WMoSe4 (P-6m2), As on Se's site | ML-HSE06 (remark: further charges may be stable) | transition level ε(+/0) measured from the VBM: 0.0 eV
Ru in an hcp Co matrix (T = 400 K) | ML-r2SCAN | free energy of solute segregation to grain boundaries: -0.2 eV
V6SeS7 (P42/mmc) | ML-vdW-DF-cx | predicted bandgap energy: 0.0 eV
Hf2SrGe2 (R3) | ML-r2SCAN | predicted bandgap energy: 0.0 eV